HgN$_{2}$O$_{6}$ (P$\bar{3}$, trigonal)
functional: ML-HSE06
estimated bandgap energy: 3.64 eV

LiEuP3O9 (P-1)
functional: ML-HSE06
estimated bandgap energy: 3.10 eV

CsTl2Ga9Te16S8Cl36 (P21/c)
functional: ML-HSE06
estimated bandgap energy: 2.11 eV

MgK$_{2}$Rb$_{3}$F$_{9}$ (P$\bar{3}$m1, trigonal)
functional: ML-HSE06
estimated bandgap energy: 0.10 eV

Fe$_{3}$NiI$_{4}$ (I$\bar{4}$2m, tetragonal)
functional: ML-HSE06 with spin-orbit coupling
estimated bandgap energy: 1.60 eV

SnAg$_{2}$BaS$_{4}$ (Ama2, orthorhombic)
functional: ML-HSE06
estimated bandgap energy: 2.05 eV

Al$_{2}$Ag$_{4}$HgTe$_{12}$Au$_{5}$ (C2, monoclinic)
functional: ML-DD-RSH-CAM with spin-orbit coupling
estimated bandgap energy: 0.48 eV

Sc$_{24}$Ga$_{5}$Sb$_{5}$ (F$\bar{4}$3m, cubic)
functional: ML-HSE06
estimated bandgap energy: 0.00 eV

Hg$_{4}$Cu$_{4}$Si$_{7}$P$_{12}$S$_{4}$ (P$\bar{4}$, tetragonal)
functional: ML-HSE06
estimated bandgap energy: 0.96 eV

LaNa$_{5}$O$_{4}$ (Pmmn, orthorhombic)
functional: ML-DD-r2SCANH with spin-orbit coupling
estimated bandgap energy: 5.18 eV

MgCu$_{5}$O$_{8}$ (P2$_{1}$/c, monoclinic)
functional: ML-GW (G₀W₀@r2SCAN)
estimated bandgap energy: 0.71 eV

Na5TiP3 (P21/c)
functional: ML-HSE06
estimated bandgap energy: 1.76 eV

Ga$_{4}$In$_{4}$Cs$_{2}$Te$_{19}$ (P$\bar{4}$, tetragonal)
functional: ML-HSE06
estimated bandgap energy: 1.69 eV

YRhIr2B2 (P2/m)
functional: ML-HSE06
estimated bandgap energy: 0.00 eV

LiAg5Cl8 (Fdd2)
functional: ML-HSE06
estimated bandgap energy: 0.00 eV

Rb3Sr2BiO6 (C2/m)
functional: ML-HSE06
estimated bandgap energy: 3.00 eV

FeLi$_{5}$Cl$_{8}$ (Cmmm, orthorhombic)
functional: ML-HSE06
estimated bandgap energy: 3.09 eV

Tl3Cu3Hf2S8 (C2)
functional: ML-DD-RSH-CAM with spin-orbit coupling
estimated bandgap energy: 2.76 eV

WMn$_{4}$O$_{5}$ (I4/m, tetragonal)
functional: ML-HSE06
estimated bandgap energy: 1.17 eV

SrI$_{2}$O$_{6}$ (Cc, monoclinic)
functional: ML-DD-r2SCANH with spin-orbit coupling
estimated bandgap energy: 6.24 eV

PtFeZr2Sb2 (I-42d, tetragonal)
functional: ML-HSE06
estimated bandgap energy: 1.59 eV

ordered GeSe$_{0.8}$S$_{0.2}$ (R$\bar{3}$m, rhombohedral)
functional: ML-HSE06
estimated bandgap energy: 0.16 eV

AgLaBaSe$_{3}$ (P2$_{1}$/m, monoclinic)
functional: ML-HSE06
estimated bandgap energy: 1.83 eV

WMoHg$_{2}$O$_{7}$ (P$\bar{1}$, triclinic)
functional: ML-HSE06
estimated bandgap energy: 2.92 eV